Q: What does ML-r²SCAN, quasi-harmonic to first order give for hexagonal InRhY [P-62m]?
A: The mean linear thermal expansion coefficient at room temperature from r2SCAN is 12.1 ppm/°C.

Task: estimate the ML-r²SCAN, quasi-harmonic to first order result for cubic AuP2 [Pa-3].
Answer: mean linear thermal expansion coefficient at room temperature from r2SCAN 9.8 ppm/°C

Q: What does ML-r2SCAN give for ScIr2Sn2 [Pmmn]?
A: The average linear thermal expansion coefficient at room temperature is 9.1 ppm/°C.

Task: estimate the ML-r²SCAN, quasi-harmonic to first order result for hexagonal PbRbAs [P6_3mc].
Answer: mean linear thermal expansion coefficient at room temperature from r2SCAN 17.5 ppm/°C

Task: estimate the ML-r²SCAN, quasi-harmonic to first order result for tetragonal MoMg3Hf12N13 [P-42_1m].
Answer: mean linear thermal expansion coefficient at room temperature from r2SCAN 6.7 ppm/°C

Task: estimate the ML-r²SCAN, quasi-harmonic to first order result for rhombohedral TlSi9 [R-3m].
Answer: mean linear thermal expansion coefficient at room temperature from r2SCAN 6.2 ppm/°C

Task: estimate the ML-r²SCAN+rVV10 result for monoclinic CdAg4Ge2S7 [Cc].
Answer: average linear thermal expansion coefficient at room temperature 6.8 ppm/°C

Task: estimate the ML-r²SCAN, quasi-harmonic to first order result for rhombohedral AgNi8Sr3 [R3m].
Answer: mean linear thermal expansion coefficient at room temperature from r2SCAN 15.6 ppm/°C

Q: What does ML-r2SCAN give for tetragonal Al2MnNb [P4/mmm]?
A: The average linear thermal expansion coefficient at room temperature is 10.0 ppm/°C.

Task: estimate the ML-r²SCAN, quasi-harmonic to first order result for hexagonal GaCo2C [P6_3/mmc].
Answer: mean linear thermal expansion coefficient at room temperature from r2SCAN 10.4 ppm/°C

Task: estimate the ML-r²SCAN, quasi-harmonic to first order result for orthorhombic Rh4GaLa2P4 [Fmmm].
Answer: mean linear thermal expansion coefficient at room temperature from r2SCAN 10.6 ppm/°C

Task: estimate the ML-r2SCAN result for ZrTiMo4C6 [Imm2].
Answer: average linear thermal expansion coefficient at room temperature 5.4 ppm/°C

Q: What does ML-r²SCAN, quasi-harmonic to first order give for trigonal Ga2InRhSe6 [P3_1]?
A: The mean linear thermal expansion coefficient at room temperature from r2SCAN is 9.4 ppm/°C.

Q: What does ML-r²SCAN, quasi-harmonic to first order give for monoclinic Ba2GeO4 (barium orthogermanate) [P2_1/c]?
A: The mean linear thermal expansion coefficient at room temperature from r2SCAN is 13.1 ppm/°C.

Task: estimate the ML-r²SCAN, quasi-harmonic to first order result for tetragonal Ga2W6C [P4/mmm].
Answer: mean linear thermal expansion coefficient at room temperature from r2SCAN 6.2 ppm/°C

Q: What does ML-r²SCAN, quasi-harmonic to first order give for monoclinic BSbO4 [P2/c]?
A: The mean linear thermal expansion coefficient at room temperature from r2SCAN is 4.6 ppm/°C.